These calculated values have been blurred a little, so none is exact

approximate HSE06 run on monoclinic HfO2 (space group P21/c), substitutional N on the O site with Si substituting for Hf as its nearest neighbour finished: transition level for +2/-1 relative to the VBM = 2.19 eV